A fitted model's guesses

Task: estimate the ML model of a learned potential result for a-Ge₀.₅Ta₀.₃₈Ti₀.₁₂O₁.₃₃N₀.₅₇.
Answer: density 5.40 g cm⁻³

Task: estimate the ML-r²SCAN result for As10 Sc9 V3 (Cmcm).
Answer: K0 97 GPa

Q: What does ML-RPBE give for a (101) slab of Ag2 Ba3 Sn2 (C2/m)?
A: The DFT (RPBE) adsorption energy for H* is -0.20 eV.

Q: What does ML-r2SCAN+rVV10 give for 2L-Pt₂AsTe₂ (remark: this method failed a lab check)?
A: The work of adhesion is 0.457 J/m².